Machine-learning estimates, not calculations

| compound | symmetry | system | functional | remark | result |
|---|---|---|---|---|---|
| monoclinic ZrO2 | P21/c | Ba on Zr's site next to Mg on Zr's site | estimated DFT-HSE06 | - | E_bind ((Ba_Zr–Mg_Zr) (q = -4) from Ba_Zr (q = -2) + Mg_Zr (q = -2), positive if bound) -0.26 eV |
| α-Al2O3 | R-3c | Sn on Al's site next to Zn on Al's site | estimated DFT-HSE06 | - | E_bind ((Sn_Al–Zn_Al) (q = +2) from Sn_Al (q = +1) + Zn_Al (q = +1), positive if bound) -0.3 eV |
| monoclinic HfO2 | P21/c | Ba on Hf's site next to a vacancy of Hf | ML-estimated DFT-HSE06 | shallow levels aren't counted | E(−4/−6) - E_VBM 3.08 eV |
| h-BN | P63/mmc | K on B's site next to Mg on B's site | ML-predicted DFT-HSE06 | - | E_bind (neutral defects, positive if bound) 2.32 eV |
| 2H-WS2 | P6_3/mmc | nitrogen–phosphorus defect pair (N_S–P_W) | surrogate DFT-HSE06 | shallow levels aren't counted | E(0/−1) - E_VBM 0.49 eV |
| fcc Rh | - | vacancy-mediated vanadium diffusion on the rhodium sublattice | ML-DFT-r2SCAN | - | migration barrier 1.64 eV |
| hcp Ru | - | migration of the S_Ru–V_Ru pair | estimated DFT-r2SCAN | - | migration barrier 1.79 eV |
| wurtzite GaN | P63mc | P on N's site next to Y on Ga's site | ML-DFT-HSE06 | - | E_bind ((P_N–Y_Ga) (q = +5) from P_N (q = +1) + Y_Ga (q = 0) + 4 h⁺, positive if bound) 0.24 eV |
| low quartz (SiO2) | - | carbon–niobium defect pair (C_Si–Nb_Si) | estimated DFT-HSE06 | - | E_bind ((C_Si–Nb_Si) (q = -1) from C_Si (q = 0) + Nb_Si (q = -1), positive if bound) 1.49 eV |
| HfZrO4 | Pc | silicon–oxygen defect pair (Si_Zr–O_i), ordered alloy | ML-predicted DFT-HSE06 | - | E_bind ((Si_Zr–O_i) (q = -2) from Si_Zr (q = 0) + O_i (q = -2), positive if bound) 0.88 eV |
| rutile GeO2 | - | strontium–chlorine defect pair (Sr_Ge–Cl_i) | estimated DFT-HSE06 | - | E_bind (Fermi energy at mid-gap, positive if bound) 1.56 eV |
| wurtzite AlN | P6_3mc | carbon–sulfur defect pair (C_Al–S_N) | ML-DFT-HSE06 | - | E_bind ((C_Al–S_N) (q = +1) from C_Al (q = 0) + S_N (q = +1), positive if bound) 1.63 eV |